Task: estimate the ML-HSE06 + spin-orbit coupling result for the In<sub>0.0625</sub>Al<sub>0.5</sub>Ga<sub>0.4375</sub>As<sub>0.875</sub>P<sub>0.125</sub>/Ga<sub>0.875</sub>Al<sub>0.125</sub>As interface on a (001) InP substrate (remark: this method failed a lab check).
Answer: E<sub>v</sub>(In<sub>0.0625</sub>Al<sub>0.5</sub>Ga<sub>0.4375</sub>As<sub>0.875</sub>P<sub>0.125</sub>) - E<sub>v</sub>(Al<sub>0.125</sub>Ga<sub>0.875</sub>As) -0.25 eV

Q: What does ML-HSE06 + spin-orbit coupling give for the AlSb<sub>0.125</sub>As<sub>0.875</sub>/AlP<sub>0.9375</sub>As<sub>0.0625</sub> interface on a (001) GaAs substrate (remark: this method failed a lab check)?
A: The E<sub>v</sub>(AlAs<sub>0.875</sub>Sb<sub>0.125</sub>) - E<sub>v</sub>(AlAs<sub>0.0625</sub>P<sub>0.9375</sub>) is 0.63 eV.

Task: estimate the ML-HSE06 + spin-orbit coupling result for the GaSb/In<sub>0.4375</sub>Al<sub>0.5625</sub>As<sub>0.375</sub>P<sub>0.625</sub> interface on a (001) GaSb substrate (remark: this method failed a lab check).
Answer: E<sub>v</sub>(GaSb) - E<sub>v</sub>(In<sub>0.4375</sub>Al<sub>0.5625</sub>As<sub>0.375</sub>P<sub>0.625</sub>) 0.82 eV

Task: estimate the ML-HSE06 + spin-orbit coupling result for the Ge<sub>0.71875</sub>Si<sub>0.28125</sub>/Si<sub>0.8125</sub>Ge<sub>0.0625</sub>Sn<sub>0.125</sub> interface on a (110) Ge substrate (remark: this method failed a lab check).
Answer: E<sub>v</sub>(Si<sub>0.28125</sub>Ge<sub>0.71875</sub>) - E<sub>v</sub>(Si<sub>0.8125</sub>Ge<sub>0.0625</sub>Sn<sub>0.125</sub>) 0.21 eV

Q: What does ML-HSE06 + spin-orbit coupling give for the In<sub>0.0625</sub>Al<sub>0.9375</sub>As<sub>0.4375</sub>P<sub>0.5625</sub>/Sn<sub>0.0625</sub>Ge<sub>0.9375</sub> interface on a (001) GaP substrate (remark: this method failed a lab check)?
A: The E<sub>v</sub>(In<sub>0.0625</sub>Al<sub>0.9375</sub>As<sub>0.4375</sub>P<sub>0.5625</sub>) - E<sub>v</sub>(Ge<sub>0.9375</sub>Sn<sub>0.0625</sub>) is -1.67 eV.

Q: What does ML-HSE06 + spin-orbit coupling give for the Ge<sub>0.46875</sub>Si<sub>0.53125</sub>/Si<sub>0.6875</sub>Ge<sub>0.1875</sub>Sn<sub>0.125</sub> interface on a (001) Si<sub>0.1875</sub>Ge<sub>0.8125</sub> substrate (remark: this method failed a lab check)?
A: The E<sub>v</sub>(Si<sub>0.53125</sub>Ge<sub>0.46875</sub>) - E<sub>v</sub>(Si<sub>0.6875</sub>Ge<sub>0.1875</sub>Sn<sub>0.125</sub>) is 0.00 eV.

Q: What does ML-HSE06 + spin-orbit coupling give for the Ga<sub>0.5</sub>Al<sub>0.5</sub>Sb/Ga<sub>0.75</sub>Al<sub>0.25</sub>Sb interface on a (001) AlSb substrate (remark: this method failed a lab check)?
A: The E<sub>v</sub>(Al<sub>0.5</sub>Ga<sub>0.5</sub>Sb) - E<sub>v</sub>(Al<sub>0.25</sub>Ga<sub>0.75</sub>Sb) is -0.13 eV.

Task: estimate the ML-HSE06 + spin-orbit coupling result for the In<sub>0.5</sub>Al<sub>0.1875</sub>Ga<sub>0.3125</sub>As/Ga<sub>0.125</sub>In<sub>0.875</sub>P interface on a (001) InP substrate (remark: this method failed a lab check).
Answer: E<sub>v</sub>(In<sub>0.5</sub>Al<sub>0.1875</sub>Ga<sub>0.3125</sub>As) - E<sub>v</sub>(In<sub>0.875</sub>Ga<sub>0.125</sub>P) 0.30 eV

Task: estimate the ML-HSE06 + spin-orbit coupling result for In0.0625Al0.5625Ga0.375Sb/Zn0.8125Cd0.1875Te on Zn0.375Cd0.625Te(001) (remark: this method failed a lab check).
Answer: E<sub>v</sub>(In<sub>0.0625</sub>Al<sub>0.5625</sub>Ga<sub>0.375</sub>Sb) - E<sub>v</sub>(Zn<sub>0.8125</sub>Cd<sub>0.1875</sub>Te) 0.48 eV

Task: estimate the ML-HSE06 + spin-orbit coupling result for the Al<sub>0.5</sub>Ga<sub>0.5</sub>As<sub>0.0625</sub>Sb<sub>0.9375</sub>/Al<sub>0.8125</sub>Ga<sub>0.1875</sub>As<sub>0.9375</sub>P<sub>0.0625</sub> interface on a (001) GaAs<sub>0.375</sub>Sb<sub>0.625</sub> substrate (remark: this method failed a lab check).
Answer: E<sub>v</sub>(Al<sub>0.5</sub>Ga<sub>0.5</sub>As<sub>0.0625</sub>Sb<sub>0.9375</sub>) - E<sub>v</sub>(Al<sub>0.8125</sub>Ga<sub>0.1875</sub>As<sub>0.9375</sub>P<sub>0.0625</sub>) 0.82 eV

Task: estimate the ML-HSE06 + spin-orbit coupling result for the In<sub>0.125</sub>Ga<sub>0.875</sub>As<sub>0.125</sub>Sb<sub>0.875</sub>/In<sub>0.1875</sub>Al<sub>0.8125</sub>As<sub>0.5</sub>Sb<sub>0.5</sub> interface on a (001) InAs substrate (remark: this method failed a lab check).
Answer: E<sub>v</sub>(In<sub>0.125</sub>Ga<sub>0.875</sub>As<sub>0.125</sub>Sb<sub>0.875</sub>) - E<sub>v</sub>(In<sub>0.1875</sub>Al<sub>0.8125</sub>As<sub>0.5</sub>Sb<sub>0.5</sub>) 0.57 eV

Task: estimate the ML-HSE06 + spin-orbit coupling result for the Sn<sub>0.0625</sub>Si<sub>0.9375</sub>/Sn<sub>0.125</sub>Si<sub>0.875</sub> interface on a (001) GaAs substrate (remark: this method failed a lab check).
Answer: E<sub>v</sub>(Si<sub>0.9375</sub>Sn<sub>0.0625</sub>) - E<sub>v</sub>(Si<sub>0.875</sub>Sn<sub>0.125</sub>) -0.07 eV

Task: estimate the ML-HSE06 + spin-orbit coupling result for the Al<sub>0.6875</sub>In<sub>0.3125</sub>P/AlP<sub>0.5</sub>As<sub>0.5</sub> interface on a (001) In<sub>0.375</sub>Al<sub>0.625</sub>P substrate (remark: this method failed a lab check).
Answer: E<sub>v</sub>(In<sub>0.3125</sub>Al<sub>0.6875</sub>P) - E<sub>v</sub>(AlAs<sub>0.5</sub>P<sub>0.5</sub>) -0.10 eV

Q: What does ML-HSE06 + spin-orbit coupling give for the ZnTe<sub>0.625</sub>S<sub>0.375</sub>/In<sub>0.3125</sub>Al<sub>0.6875</sub>As<sub>0.125</sub>P<sub>0.875</sub> interface on a (001) GaSb substrate (remark: this method failed a lab check)?
A: The E<sub>v</sub>(ZnS<sub>0.375</sub>Te<sub>0.625</sub>) - E<sub>v</sub>(In<sub>0.3125</sub>Al<sub>0.6875</sub>As<sub>0.125</sub>P<sub>0.875</sub>) is 0.11 eV.

Q: What does ML-HSE06 + spin-orbit coupling give for the MgSe/Ga<sub>0.0625</sub>In<sub>0.9375</sub>P interface on a (110) GaP<sub>0.4375</sub>Sb<sub>0.5625</sub> substrate (remark: this method failed a lab check)?
A: The E<sub>v</sub>(MgSe) - E<sub>v</sub>(In<sub>0.9375</sub>Ga<sub>0.0625</sub>P) is -1.42 eV.

Task: estimate the ML-HSE06 + spin-orbit coupling result for the InP/Hg<sub>0.375</sub>Mg<sub>0.625</sub>S<sub>0.8125</sub>Te<sub>0.1875</sub> interface on a (001) InP substrate (remark: this method failed a lab check).
Answer: E<sub>v</sub>(InP) - E<sub>v</sub>(Hg<sub>0.375</sub>Mg<sub>0.625</sub>S<sub>0.8125</sub>Te<sub>0.1875</sub>) 0.44 eV